Calculated results with some random noise added

Formula & Space group & System & Theory & Remark & Result \\
\hline
m-hafnium dioxide & - & ($\mathrm{N_{O}}$ + $\mathrm{Cu_{i}}$) complex & approximate DFT-HSE06 & - & pairing energy for E$_{F}$ = E$_{v}$ + E$_{g}$/2 (energy released on pairing) 1.24 eV \\
monoclinic zirconium oxide & P2$_{1}$/c & ($\mathrm{Ca_{Zr}}$ + $\mathrm{Hf_{Zr}}$) complex & approximate DFT-HSE06 & the host may rearrange around Ca_Zr–Hf_Zr(0); the host may rearrange around Ca_Zr(0) & pairing energy for Fermi level at the host's own trapped hole's level (energy released on pairing) 0.32 eV \\
4H-SiC & P63mc & Be on Si's site next to N on C's site & approximate DFT-HSE06 & - & pairing energy for p-type limit, E$_{F}$ = E$_{v}$ (energy released on pairing) 0.86 eV \\
aluminium nitride (AlN) & - & ($\mathrm{B_{Al}}$ + $\mathrm{C_{N}}$) complex & approximate DFT-HSE06 & - & pairing energy for neutral pair from neutral constituents (energy released on pairing) 0.48 eV \\
hafnium zirconate (HfZrO$_{4}$) & Pc & ($\mathrm{C_{O}}$ + $\mathrm{Sc_{Hf}}$) complex, ordered alloy & approximate DFT-HSE06 & - & pairing energy for $\mathrm{C_{O}}$[3+] + $\mathrm{Sc_{Hf}}$[-] ⇌ ($\mathrm{C_{O}}$-$\mathrm{Sc_{Hf}}$)[2+] (energy released on pairing) 1.07 eV \\
CuAu-I ordered InGaAs2 & P-4m2 & C on As's site next to Te on As's site, an ordered alloy & approximate DFT-HSE06 & - & pairing energy for neutral pair from neutral constituents (energy released on pairing) 0.67 eV \\
elemental silicon (Si) & - & ($\mathrm{In_{Si}}$ + $\mathrm{O_{i}}$) complex & approximate DFT-HSE06 & - & pairing energy for $\mathrm{In_{Si}}$[-] + $\mathrm{O_{i}}$[0] ⇌ ($\mathrm{In_{Si}}$-$\mathrm{O_{i}}$)[-] (energy released on pairing) -0.38 eV \\
sinoite (disilicon dinitride oxide) & - & ($\mathrm{C_{N}}$ + $\mathrm{N_{O}}$) complex & approximate DFT-HSE06 & - & pairing energy for $\mathrm{C_{N}}$[0] + $\mathrm{N_{O}}$[-] ⇌ ($\mathrm{C_{N}}$-$\mathrm{N_{O}}$)[-] (energy released on pairing) 0.65 eV \\
theta-aluminium oxide & C2/m & ($\mathrm{Mg_{Al}}$ + $\mathrm{Vac_{Al}}$) complex & approximate DFT-HSE06 & Mg_Al–v_Al(+2) can rearrange into a lower defect; the host may rearrange around Mg_Al–v_Al(+2); Mg_Al–v_Al can rearrange into a lower defect; the host may rearrange around v_Al(+1) & pairing energy for $\mathrm{Mg_{Al}}$[+] + $\mathrm{Vac_{Al}}$[+] ⇌ ($\mathrm{Mg_{Al}}$-$\mathrm{Vac_{Al}}$)[2+] (energy released on pairing) 1.23 eV \\
α-quartz SiO2 & P3221 & N on O's site next to interstitial Li & approximate DFT-HSE06 & the host may rearrange around N_O–Li_i(-2); some electrons of N_O–Li_i(-2) may be the host's own; the host may rearrange around Li_i(-1) & pairing energy for n-type limit, E$_{F}$ = E$_{c}$ (energy released on pairing) -0.32 eV \\
zinc-blende AlAs & F-43m & vacancy of Al next to a vacancy of As & approximate DFT-HSE06 & v_Al can rearrange into a lower defect & pairing energy for $\mathrm{Vac_{Al}}$[3-] + $\mathrm{Vac_{As}}$[+] ⇌ ($\mathrm{Vac_{Al}}$-$\mathrm{Vac_{As}}$)[2-] (energy released on pairing) 2.58 eV \\
alpha-quartz germanium oxide & - & ($\mathrm{F_{O}}$ + $\mathrm{F_{O}}$) complex & approximate DFT-HSE06 & - & pairing energy for $\mathrm{F_{O}}$[-] + $\mathrm{F_{O}}$[-] ⇌ ($\mathrm{F_{O}}$-$\mathrm{F_{O}}$)[2-] (energy released on pairing) -0.33 eV \\
wurtzite GaN & P63mc & Cd on Ga's site next to Mg on Ga's site & approximate DFT-HSE06 & - & pairing energy for $\mathrm{Cd_{Ga}}$[0] + $\mathrm{Mg_{Ga}}$[-] ⇌ ($\mathrm{Cd_{Ga}}$-$\mathrm{Mg_{Ga}}$)[-] (energy released on pairing) 0.11 eV \\